Machine-learning estimates, not calculations

| formula | method | remark | work of separation [J m⁻²] |
|---|---|---|---|
| Y₅Ge₃ (101̄0) on top of YBO₃ (100) | ML-r²SCAN+rVV10 | this method failed a lab check: work of separation | 1.95 |
| KSmS₂ (101̄4) on top of SnO₂ (101) | ML-r²SCAN+rVV10 | - | 0.98 |
| Pd (001) on an AlN (112̄0) substrate | ML-r²SCAN+rVV10 | this method failed its lab check | 2.46 |
| AlP (110) on top of ZnSiO₃ (110) | ML-r²SCAN+rVV10 | - | 0.86 |
| CuInS₂ (110) on top of BaF₂ (110) | ML-r²SCAN+rVV10 | - | 0.59 |
| F-43m GaSb(110) on I-42d CuAlTe2(110) | ML-r²SCAN+rVV10 | - | 1.13 |
| AgLaOS (102) on top of AgAlSe₂ (101) | ML-r²SCAN+rVV10 | - | 0.66 |
| Mo₃Ga (100) on top of GaGeTe (0001) | ML-r²SCAN+rVV10 | this method failed a lab check: work of separation | 1.73 |
| R-3c NdAlO3(11-20) on R3m GeTe(11-20) | ML-r²SCAN+rVV10 | - | 0.61 |
| YNi₂ (110) on top of ZrRh₃ (111) | ML-r²SCAN+rVV10 | - | 4.16 |
| ZrRu (110) on top of FeSi (110) | ML-r²SCAN+rVV10 | this method failed a lab check: work of separation | 4.38 |
| YOF (011̄2) on top of BiI₃ (0001) | ML-r²SCAN+rVV10 | - | 0.27 |
| P4/mmm CoPt(101) on Cmcm TiSi2(021) | ML-r²SCAN+rVV10 | - | 3.73 |
| Pm-3m Cu3Au(110) on R-3m BaTiF6(10-10) | ML-r²SCAN+rVV10 | this method failed a lab check: work of separation | 0.39 |
| Pmmn Cu3Al(021) on P42/mnm MnO2(101) | ML-r²SCAN+rVV10 | this method failed a lab check: work of separation | 2.43 |
| Al3Sc(111) on N-ended TaN(10−12) (tungsten carbide structure) | ML-r²SCAN+rVV10 | this method has passed no lab check, and failed one on pairs that react | 2.91 |
| Ti (101̄1) on top of Sr₂SnS₄ (100) | ML-r²SCAN+rVV10 | this method failed a lab check: work of separation | 2.3 |
| In (001) on top of Pd₁₃Te₃ (100) | ML-r²SCAN+rVV10 | - | 2.92 |
| PdCu₃ (110) on top of FeRh (110) | ML-r²SCAN+rVV10 | - | 3.54 |
| YH₂ (110) on top of Re (101̄0) | ML-r²SCAN+rVV10 | - | 2.51 |
| Pm-3m TiTc(110) on Fm-3m TiC(100) | ML-r²SCAN+rVV10 | - | 3.98 |
| Mo (100) on top of Cr₃Si (100) | ML-r²SCAN+rVV10 | - | 5.62 |
| R32 Ni3Se2(10-11) on Pnma FeB(210) | ML-r²SCAN+rVV10 | - | 1.92 |
| TiTc (110) on top of Ti₃O (0001) | ML-r²SCAN+rVV10 | - | 4.89 |